Learned estimates of DFT results for known or invented materials (not first-principles results).

| Crystal | Space group | Theory | Result |
|---|---|---|---|
| monoclinic MnAsTe4 | C2/m, no. 12 | ML-r2SCAN+rVV10 | largest gap in the phonon spectrum 10 1/cm |
| Sr4Bi4Mn2V4O23 | C2/m | ML-r2SCAN+U shifted to the HSE06 gap | absorption coefficient at 589 nm from direct transitions 0.0 per μm |
| CaV2O(AsO4)2 | Pnma | ML-r2SCAN+U | κ_min 1.22 W m-1 K-1 |
| trigonal GaSrSi | P3m1, no. 156 | ML-r2SCAN | imaginary part of the interband dielectric function at 2 eV 9.5 |